Estimated by a model fitted to DFT

film of Ti4O5 (100) on VTc (100) by surrogate r²SCAN+rVV10 → work of separation 4.06 J/m²
film of InP (111)A on GaAs (111)A by surrogate r²SCAN+rVV10 → work of separation 1.83 J/m²
film of NbB (010) on TbMg (110) by surrogate r²SCAN+rVV10 → work of separation 3 J/m²
Fd-3m HfMo2(100) on C2/m TaTe2(20-1) by surrogate r²SCAN+rVV10 → work of separation 2.11 J/m²
film of CuBr (100) on Cu2ZnSnS4 (100) by surrogate r²SCAN+rVV10 → work of separation 1.36 J/m²
film of PtSi (100) on Ti2Se (110) by surrogate r²SCAN+rVV10 → work of separation 3.54 J/m²
Im-3m Fe(110) on Cmc21 Si2N2O(100) by surrogate r²SCAN+rVV10 (remark: this method failed a lab check: work of separation) → work of separation 2.67 J/m²
film of TiRu (100) on Ca4Al6O13 (100) by surrogate r²SCAN+rVV10 (remark: this method failed a lab check: work of separation) → work of separation 2.44 J/m²
film of ZrB12 (100) on K2Se3 (010) by surrogate r²SCAN+rVV10 (remark: this method failed a lab check: work of separation) → work of separation 2.09 J/m²
film of TiAl (101) on TbHg (100) by surrogate r²SCAN+rVV10 → work of separation 2.75 J/m²
P-3m1 Ti2O(10-10) on P63/mmc Tm(0001) by surrogate r²SCAN+rVV10 → work of separation 3.44 J/m²
film of GdSb (100) on Hg3S2Cl2 (100) by surrogate r²SCAN+rVV10 (remark: this method failed a lab check: work of separation) → work of separation 1.43 J/m²
film of GeF2 (101) on Al4CO4 (110) by surrogate r²SCAN+rVV10 → work of separation 1.17 J/m²
P63/mmc Zr(10-11) on F-43m YNiSb(110) by surrogate r²SCAN+rVV10 (remark: this method failed a lab check: work of separation) → work of separation 2.72 J/m²
film of Bi2S3 (100) on Cu3TaSe4 (110) by surrogate r²SCAN+rVV10 → work of separation 0.5 J/m²
film of ZnSnF6 (01-12) on NaHF2 (11-20) by surrogate r²SCAN+rVV10 → work of separation 0.79 J/m²
film of YSi (111) on SnS (100) by surrogate r²SCAN+rVV10 (remark: this method failed a lab check: work of separation) → work of separation 0.81 J/m²
I-42d CuGaSe2(110) on Cmc21 ZrGeTe4(010) by surrogate r²SCAN+rVV10 → work of separation 0.31 J/m²
F-43m TiNiSn(110) on F-43m TaRuSb(110) by surrogate r²SCAN+rVV10 → work of separation 4.4 J/m²
film of Hf3Te2 (001) on ZnCl2 (100) by surrogate r²SCAN+rVV10 (remark: this method failed a lab check: work of separation) → work of separation 0.3 J/m²
film of monoclinic MoO2 (10-1) on MoP2 (010) by surrogate r²SCAN+rVV10 → work of separation 1.66 J/m²
film of YZn (100) on TlSbTe2 (11-20) by surrogate r²SCAN+rVV10 (remark: this method failed a lab check: work of separation) → work of separation 2.26 J/m²
film of β-W (100) on TaC (100) by surrogate r²SCAN+rVV10 → work of separation 3.93 J/m²
film of PtSi (011) on LaOF (001) by surrogate r²SCAN+rVV10 (remark: this method failed a lab check: work of separation) → work of separation 0.98 J/m²
film of ZrRh3 (110) on HoMg (110) by surrogate r²SCAN+rVV10 → work of separation 4.26 J/m²
film of Mo5Si3 (110) on Co2MnGe (110) by surrogate r²SCAN+rVV10 → work of separation 4.11 J/m²
film of Rh (111) on Fe3Al2Si4 (001) by surrogate r²SCAN+rVV10 → work of separation 5.06 J/m²
P63/mmc WB2(0001) on Pnma ZrPtGe(001) by surrogate r²SCAN+rVV10 → work of separation 4.65 J/m²
NiAl (110) on IrO2 (110) by surrogate r²SCAN+rVV10 (remark: this method has passed no lab check, and failed one on pairs that react) → work of separation 3.09 J/m²
film of PtCoO2 (0001) on Ag3AsS4 (010) by surrogate r²SCAN+rVV10 (remark: this method failed a lab check: work of separation) → work of separation 2.99 J/m²
film of ZrSi2 (010) on Cu3Au (111) by surrogate r²SCAN+rVV10 → work of separation 3.02 J/m²
film of SiO2 (110) [I-42d] on Sr3GeO (010) by surrogate r²SCAN+rVV10 → work of separation 2.84 J/m²